## rubidium germanium bromide (RbGeBr3) in R3m, no. 160
ML-r2SCAN+rVV10 results
hole mass: 0.16 m_e

## Li8N2Se in I41md, S on N's site
ML-r2SCAN with HSE06 band edges results
remark: further charges may be stable
transition level above valence band (+1/0): 3.1 eV

## Nb3Si on top of amorphous HfO2, with 7 O/nm² at the interface
ML-DFT (r2SCAN) results
remark: a learned potential made the glass; this method failed a lab check
effective work function: 4.2 eV

## rutile IrO2(110)/hexagonal NdGa2(10-11) stack
ML-r2SCAN+rVV10 results
remark: this method failed a lab check
work of separation: 3.4 J/m²

## YNi2B2(10-1) in C2/c, no. 15
ML-DFT (PBEsol) results
surface energy: 2.0 J/m2

## MoN on Si(110), with segregated Ca
ML-DFT (r2SCAN) results
interface energy: -3.0 J/m²

## K3MoO5(102) in P4/nmm, no. 129
ML-DFT (r2SCAN) results
surface energy: 0.3 J/m2

## Sr3Ti2O7 in I4/mmm, Ga on Ti's site, in the growth that favours it most
ML-r2SCAN with HSE06 band edges results
remark: further charges may be stable
formation energy with Fermi level in mid gap: -0.1 eV

## Na2ScInGe4O12 in C2, no. 5
ML-DFT (r2SCAN) results
hole mass: 5 m_e

## TiPt3 on InP(110)
ML-DFT (r2SCAN) results
interface energy: 0.7 J/m²

## fluorite CaF2(111)/cubic SrSe(100) heterojunction
ML-r2SCAN+rVV10 with HSE06 band edges results
valence offset (film less substrate): -4.9 eV

## TiSc2O5 in Pbcn, no. 60
ML-r2SCAN+U, with HSE06's ε∞ results
static dielectric constant: 22

## Ge7Si25 in P1, no. 1, neutral silicon-site vacancy (V_Si), μ_Si at the Si-rich limit
ML-DFT (r2SCAN) results
formation energy: 3.4 eV

## CaGa(HTeO4)(TeO4)·2H2O in P21, (101) surface
ML-r2SCAN+rVV10 results
ionization energy: 6.6 eV

## amorphous H52N25Si12Al11 at 1.552 g/cm³
ML-r2SCAN+rVV10 results
remark: a learned potential made the glass
formation energy: -0.7 eV/atom

## Si1−xGex (x = 0.1875)/Si1−xGex (x = 0.15625) heterojunction (substrate: GaAs(001))
ML-HSE06+SOC results
remark: this method failed a lab check
electron barrier from the first layer into the second: 0.0 eV